Machine-learning estimates.

ML-HSE06 on a learned potential's paths run on Bi2OTe2 (space group P4/nmm), O vacancy (V_{O}) diffusion, ion charge: -2, path: the easiest finished: migration energy ΔEm = 0.53 eV
ML-r2SCAN+rVV10 run on RbKZn2As2 (space group P-3m1) finished: predicted VBM–CBM gap = 0.90 eV
ML-DFT-r2SCAN run on a-Si–Ti–O–N (26.6 at.% Si, 13.1 at.% Ti, 21.7 at.% O and 38.6 at.% N) (remark: a learned potential made the glass) finished: total dielectric constant (electronic + ionic) = 12.6
ML-DFT-r2SCAN run on CrZr3S6 (space group Cmmm) finished: ΔHf = -1.65 eV/atom